Estimated by a model fitted to DFT

At the estimated r2SCAN+rVV10 level, I4/mcm Nb5Ge3(110) on Imm2 Cu2SnTe3(121) shows a W_sep of 2.68 J/m^2.

At the estimated r2SCAN+rVV10 level, a Fe(110)/Ca3WO6(010) stack (remark: this method failed a lab check: work of separation) shows a W_sep of 1.77 J/m^2.

At the estimated r2SCAN+rVV10 level, a SrTiO3(100)/ZrSe3(001) stack shows a W_sep of 0.48 J/m^2.

According to estimated r2SCAN+rVV10, a PdSb2(110)/Mo(110) stack has a W_sep of 3.39 J/m^2.